ML-DFT-r2SCAN gives the (211) surface of cubic RuTcCo₂ (space group #225) a work function Φ of 4.5 eV.